A fitted model's guesses for real and hypothetical materials (not simulated directly):

Formula; Space group; Method; Remark; Result
monoclinic ZrPN3; C2/c; ML-r²SCAN; -; bulk modulus 201 GPa
monoclinic DyFe2Ge6; Pm; ML-r²SCAN; -; formation energy -0.15 eV/atom
P63/mmc V2AlC(10-10) on F-43m ZnS(110); -; ML-r2SCAN+rVV10 with HSE06 band edges; this method failed a lab check; electron barrier 1.07 eV
(11-2) monoclinic Li2Fe3O8 surface; C2/m; ML-r²SCAN; -; surface energy 0.67 J/m2